A fitted model's guesses for possibly hypothetical materials (not calculations)

Q: What does ML-r2SCAN give for monoclinic PbBa$_{2}$F$_{8}$ (Cm, monoclinic)?
A: The static k value is 10.

Task: estimate the ML-r2SCAN result for tetragonal Ag$_{4}$Ca (110) (I4/m, tetragonal).
Answer: surface energy γ 0.9 J m-2